Calculated results with some random noise added

Q: What does approximate HSE06 give for Sr on Hf's site next to Zr on Hf's site in monoclinic HfO2 [P21/c]?
A: The pairing energy for Fermi level in the middle of the gap (positive if bound) is 0.08 eV.

Task: estimate the approximate HSE06 result for the (H_i–K_Sn) defect complex in alpha-SnO [P4/nmm, no. 129].
Answer: pairing energy for neutral pair from neutral constituents (positive if bound) 1.42 eV

Q: What does approximate HSE06 give for the (v_Sn–Ta_Sn) defect complex in tetragonal rutile SnO2 (remark: the host may rearrange around Ta_Sn–v_Sn(0); Ta_Sn–v_Sn can rearrange into a lower defect; the host may rearrange around v_Sn(-1); v_Sn can rearrange into a lower defect)?
A: The pairing energy for (Ta_Sn–v_Sn)^{0} from Ta_Sn^{+} + v_Sn^{-} (positive if bound) is 2.09 eV.

Task: estimate the approximate HSE06 result for Mg on Zn's site next to S on O's site in wurtzite ZnO [P63mc].
Answer: pairing energy for neutral pair from neutral constituents (positive if bound) -0.32 eV